K2BaV2P4O16 (space group P-1, no. 2) was studied in ML-r2SCAN+U, where its mean phonon frequency equals 464 cm-1.

Be3LaN3 (space group Pm, no. 6) was studied in ML-DFT-r2SCAN, where its mean phonon frequency equals 518 cm-1.

Within ML-DFT-r2SCAN, BiYF6 (space group R-3) is found to have a mean phonon frequency of 204 cm-1.

Be3ZnKF9 (space group P-6c2, no. 188) was studied in ML-DFT-r2SCAN, where its mean phonon frequency equals 380 cm-1.

La4Cr3Ga3O15 (space group P21/c) was studied in ML-r2SCAN+U, where its mean phonon frequency equals 343 cm-1.

Mn2CuF6 (space group R-3, no. 148) was studied in ML-r2SCAN+U, where its mean phonon frequency equals 246 cm-1.

C16H26Co2O4P2 (space group P-1, no. 2) was studied in ML-r2SCAN+rVV10, where its mean phonon frequency equals 1122 cm-1.

Within ML-r2SCAN+U, HCeO2 (space group P21/c, no. 14) is found to have a mean phonon frequency of 566 cm-1.

Ag5LaBa2S6 (space group C2/m, no. 12) was studied in ML-DFT-r2SCAN, where its mean phonon frequency equals 138 cm-1.

V2CaSrO7 (space group P21/c, no. 14) was studied in ML-DFT-r2SCAN, where its mean phonon frequency equals 376 cm-1.

ScBr3 (space group R-3) was studied in ML-r2SCAN+rVV10, where its mean phonon frequency equals 136 cm-1.

La3GaCu3Hg3Se10 (space group P4bm) was studied in ML-DFT-r2SCAN, where its mean phonon frequency equals 119 cm-1.